A fitted model's guesses for possibly hypothetical materials (not simulated directly):

ML-r2SCAN+rVV10 predicts that amorphous aluminum-titanium-silicon-carbon (35 at.% Al, 21 at.% Ti, 11 at.% Si and 33 at.% C, 2.545 g/cm3) (remark: a learned potential made the glass) has an energy of formation of -0.09 eV atom⁻¹.
ML-HSE06 + SOC predicts that the In0.5Al0.0625Ga0.4375As/Al0.3125Ga0.6875As0.0625P0.9375 interface, (110) orientation, at the in-plane lattice constant of In0.4375Al0.5625As (remark: this method failed a lab check) has an E_c(second layer) - E_c(first layer) of 0.30 eV.
ML-r2SCAN with hybrid band edges predicts that a film of amorphous Sr0.7Sc0.3O1.15 on germanium (remark: a learned potential made the glass; this method failed a lab check) has a conduction band offset (CBO, barrier for electrons) of 2.22 eV.
ML-r2SCAN+rVV10 with HSE06 band edges gives TiO2-terminated strontium titanate (001) (cubic perovskite structure) covered by nickel(111) a Schottky barrier height for electrons of 0.40 eV.
ML-r2SCAN+rVV10 with HSE06 band edges predicts that potassium bromide (001) (rock salt structure) covered by copper(111) has a Schottky barrier height for electrons of 2.43 eV.
ML-r2SCAN+rVV10 predicts that amorphous B10.6Hf10.6P9.2Na6.2O63.3 (remark: a learned potential made the glass) has a modulus of elasticity in tension of 61 GPa.
ML-r²SCAN predicts that the (001) surface of Ca5Fe2Al in I4/mcm has a vacuum work function of 3.17 eV.
ML-PBEsol gives AcHf2As3 in Imma a G of 56 GPa.